Surrogate-model predictions

Within estimated r2SCAN+rVV10, YGe (001) covered by ZrAl3 (001) is found to have a work of separation of 1.93 J/m².
Within estimated r2SCAN+rVV10, Cmc21 Al4CO4(110) on Pnma SrCaSi(100) is found to have a work of separation of 1.68 J/m².
Within estimated r2SCAN+rVV10, P4mm BaTiO3(110) on Fddd Ag2SO4(001) is found to have a work of separation of 1.02 J/m².
Within estimated r2SCAN+rVV10, LaOF (100) covered by AgAlSe2 (101) is found to have a work of separation of 1.01 J/m².
Within estimated r2SCAN+rVV10, ScPdSb (110) covered by NiSb2 (101) (remark: this method failed a lab check: work of separation) is found to have a work of separation of 1.54 J/m².
Co2Al9 (101) covered by Pt2Si (112) was studied in estimated r2SCAN+rVV10, where its work of separation equals 3.2 J/m².
InP (110) covered by Bi2Al4O9 (100) was studied in estimated r2SCAN+rVV10, where its work of separation equals 0.8 J/m².
Within estimated r2SCAN+rVV10, P-62m TaN(10-11) on I-42m NiSi3P4(100) (remark: this method failed a lab check: work of separation) is found to have a work of separation of 2.36 J/m².